# Values estimated by a neural network for possibly hypothetical materials (not first-principles results)

ML-r2SCAN+rVV10 gives ML molybdenum diselenide/nickel monoaluminide (110) a work of adhesion W_adh for rigid separation of 0.7 J m-2.
ML-r2SCAN meta-GGA predicts that the Sc₃CoC₄/zinc selenide (110) contact has an interface energy per unit area of -0.7 J m-2.
ML-r2SCAN meta-GGA gives SrThB4N2 (R-3m) a formation energy per atom of -1.0 eV per atom.
ML-r2SCAN with HSE06's shift predicts that a-(WO₃)₀.₅₃₂(La₂O₃)₀.₁₆₂(Y₂O₃)₀.₁₃₆(SiO₂)₀.₁₆₉ (remark: a learned potential made the glass; this method failed a lab check) has a predicted Tauc optical gap of 4.5 eV.
ML-r2SCAN with HSE06 band edges gives NiAs on AlGaN2(0001) (remark: this method failed a lab check) an electron injection barrier of 1.6 eV.
ML-HSE06 hybrid DFT gives BaCuSi₂P₃ (10-2) (P2₁/m) (from the bulk band edges) an IP of 4.2 eV.
ML-r2SCAN with hybrid band edges gives amorphous Mg0.8Zr0.2O1.2 on GaN (remark: a learned potential made the glass; this method failed a lab check) a CBM of Mg₀.₈Zr₀.₂O₁.₂ relative to GaN of 1.3 eV.
ML-r2SCAN, from the Fermi surface gives Co₃Hf₂Al (Cmmm) a mean intraband plasma frequency of 3.6 eV.